formula; symmetry; case; method; ionization potential (IP) [eV]
BS3Tl(11-1); P21/c; from the bulk band edges; ML-HSE; 5.79
CaCl6KV(0001); P-31c; from the bulk band edges; ML-r2SCAN+U; 6.04
In2S3; R-3; (0001) surface, from the bulk band edges; ML-HSE; 7.14
AgO8S2Sc(001); C2/m; from the bulk band edges; ML-r²SCAN; 6.01
dibarium germanate(111); Fddd; from the bulk band edges; ML-HSE; 4.60
Ca3MgO8Ti2(100); P21/c; from the bulk band edges; ML-r²SCAN; 6.91
aluminium thiophosphate(011); P-1; from the bulk band edges; ML-HSE; 7.03
CsFeO2(10-10); P63/mmc; from the bulk band edges; ML-r2SCAN+U; 3.67
Be4N4Zr(010); P-1; from the bulk band edges; ML-r²SCAN; 4.94
CoGeBi2Se9S7; P212121; (011) surface, from the bulk band edges; ML-HSE; 6.17
PaTe2Br2; C2/m; (001) surface, from the bulk band edges; ML-r2SCAN+rVV10; 5.37
HfMg6S14Sn3(11-1); Cc; from the bulk band edges; ML-HSE; 6.92
gallium(III) phosphate(112); C2/m; from the bulk band edges; ML-HSE; 9.51
BaGeO3; I4/mcm; (100) surface, from the bulk band edges; ML-r²SCAN; 6.40
N2O3Pd3(010); Cmcm; from the bulk band edges; ML-HSE; 6.07
AgHgSe5Y(001); P-421m; from the bulk band edges; ML-HSE; 5.78
magnesium difluoride(101); P42/mnm; from the bulk band edges; ML-r2SCAN+U; 9.49
ordered KSn0.5Ge0.25Si0.25(102); I-4; from the bulk band edges; ML-HSE; 2.70
N2SnSr(110); I-42d; from the bulk band edges; ML-r²SCAN; 3.94
O20PSb3Sn10(021); Pbcn; from the bulk band edges; ML-r²SCAN; 5.50
dirubidium manganese tetrachloride(101); I4/mmm; from the bulk band edges; ML-r2SCAN+U+rVV10; 5.98
ordered Sn0.75Ge0.25WO4(02-21); R3; from the bulk band edges; ML-r²SCAN; 6.91
BaO8Sb2Si(012); P1; from the bulk band edges; ML-r²SCAN; 7.64
calcium difluoride(100); P42/mnm; from the bulk band edges; ML-HSE; 10.45
Al2AsCuSe2(001); I-4m2; from the bulk band edges; ML-HSE; 5.35
BeAlPTe; R3m; (11-20) surface, from the bulk band edges; ML-HSE; 5.67
NiF2; P42/mnm; (110) surface, from the bulk band edges; ML-r²SCAN; 8.52
CrGaO8Ru2Sr(-111); P-1; from the bulk band edges; ML-HSE; 5.78
Ga2SiN3; P21/c; (11-1) surface, from the bulk band edges; ML-r²SCAN; 5.72
Ga2K3O12P3(100); Pna21; from the bulk band edges; ML-r²SCAN; 6.69
O6PtSrTe(11-20); P312; from the bulk band edges; ML-HSE; 7.80
Ba3MoO5; I4/mcm; (112) surface, from the bulk band edges; ML-r²SCAN; 1.79